{"compound": "monoclinic Tb₆Al₃Au", "space_group": "Cm, monoclinic", "method": "ML-r²SCAN", "shear elastic modulus [GPa]": 28.9}
{"compound": "cubic copper vanadium telluride (Cu₃VTe₄)", "space_group": "P-43m, cubic", "method": "ML-r2SCAN+rVV10", "isotropic average of the lattice thermal conductivity tensor at 300 K without isotopic disorder (phonon Boltzmann equation, r2SCAN meta-GGA) [W/m·K]": 7.0}
{"compound": "Sb (0001) on a Ta₂Si (112) substrate", "method": "ML-r2SCAN+rVV10", "remark": "this method failed a lab check", "work of separation [J m-2]": 1.77}
{"compound": "cubic CdRh₂Se₄", "space_group": "Fd-3m, cubic", "system": "antisite Rh on the Cd sublattice", "method": "ML-r2SCAN with HSE06 band edges", "remark": "further charges may be stable", "E(+1/0) - E_VBM [eV]": 0.53}